Approximate values from a learned model for known or invented materials (not first-principles results)

aluminum(110) [Fm-3m]/vanadium aluminum carbide (0001) [P6_3/mmc] interface, lattice match 2 by ML-r2SCAN+rVV10 (remark: this method failed a lab check) → work of separation 4.06 J/m^2
Ba3As14(011) [P2_1/c]/NaErS2(10-14) [R-3m] interface by ML-r2SCAN+rVV10 (remark: this method failed a lab check) → work of separation 0.28 J/m^2
lithium chloride (100) [Fm-3m]/nickel monosilicide (111) [Pnma] interface by ML-r2SCAN+rVV10 (remark: this method failed a lab check) → work of separation 0.54 J/m^2
Ba2PCl(0001) [R-3m]/hafnium diboride (0001) [P6/mmm] interface by ML-r2SCAN+rVV10 (remark: this method failed a lab check) → work of separation 1.21 J/m^2
P63/mmc Hf(0001) on Fm-3m TiC(100) by ML-r2SCAN+rVV10 (remark: this method failed a lab check) → work of separation 3.96 J/m^2
platinum diselenide (0001) [P-3m1]/gallium phosphate (0001) [P3_121] interface by ML-r2SCAN+rVV10 (remark: this method failed a lab check) → work of separation 0.48 J/m^2
potassium fluoride (100) [Fm-3m]/strontium disulfide (001) [I4/mcm] interface, lattice match 3 by ML-r2SCAN+rVV10 (remark: this method failed a lab check) → work of separation 0.15 J/m^2
zinc(0001) [P6_3/mmc]/strontium pyroniobate (010) [Cmc2_1] interface, lattice match 2 by ML-r2SCAN+rVV10 (remark: this method failed a lab check) → work of separation 0.51 J/m^2